Estimated by a model fitted to DFT

molybdenum monocarbide (11-20)/ZnO2H2(001) by ML-estimated r2SCAN+rVV10 (remark: this method failed a lab check: work of separation) => separation work 1.87 J m-2
Pm-3m Ti3AlN(110) on Pm-3m TbZn(110) by ML-estimated r2SCAN+rVV10 => separation work 3.12 J m-2
palladium diarsenide (100)/scandium trialuminide (100) by ML-estimated r2SCAN+rVV10 => separation work 2.21 J m-2
zirconium tritelluride (001)/SrPd2(100) by ML-estimated r2SCAN+rVV10 => separation work 1.52 J m-2